Within ML-r2SCAN+rVV10 with HSE06 band edges, a PbSe(110)/CuAlSe₂(110) junction is found to have a VBO (PbSe − CuAlSe₂) of 0.27 eV.
Within ML-r2SCAN+rVV10 with HSE06 band edges, a TlSe(110)/Sr₃SiO(100) junction is found to have a VBO (TlSe − Sr₃SiO) of -0.68 eV.
Within ML-r2SCAN+rVV10, amorphous titanium hafnium lanthanum zirconium oxide (Hf/(Ti+Hf+La+Zr) = 0.28, La/(Ti+Hf+La+Zr) = 0.27, Zr/(Ti+Hf+La+Zr) = 0.12) (remark: a learned potential made the glass) is found to have a density (d) of 6.37 g/cc.
Within ML-r2SCAN+rVV10 with HSE06 band edges, a TlErS₂(0001)/NaF(100) junction (remark: 4f levels left out) is found to have a VBO (TlErS₂ − NaF) of 4.58 eV.
The (100) surface of Ta₃PtSi₅ (C2, no. 5) was studied in ML-PBEsol, where its surface energy σ equals 2.30 J/m2.
Within ML-DD-RSH-CAM, a selenium-site vacancy in Na₈N₂Se (I4₁md, no. 109) (remark: further charges may be stable) is found to have a charge-state transition level (+1/0) referenced to the VBM of 1.71 eV.
Sb(0001) on LaPO4(010) (monazite structure) was studied in ML-r2SCAN+rVV10 (remark: this method failed a lab check), where its reversible work per unit area to separate the interface into two free surfaces equals 0.26 J/m2.
K₅Tl₂₄CuSi₂ (P2/m, no. 10) was studied in ML-r²SCAN, where its shear modulus G equals 7.6 GPa.
amorphous As33Ta15Se52 was studied in ML-r2SCAN+rVV10 (remark: a learned potential made the glass), where its density (d) equals 5.39 g/cc.
Within ML-r²SCAN, the (114) surface of Sr₃Sc₂P₄ (Pnma, no. 62) is found to have an IP of 3.51 eV.
Within ML-r²SCAN, a-Ga-N (27 at.% N, balance Ga, 2.442 g/cm3) (remark: a learned potential made the glass) is found to have a low-frequency dielectric constant of 17.4.
Within an ML model of the study of adsorption in HSE06 (starting from r2SCAN's structures), the (111) surface of HfMgSn₂ (P4/mmm, no. 123) is found to have a HSE06 adsorption energy of CO of -1.31 eV.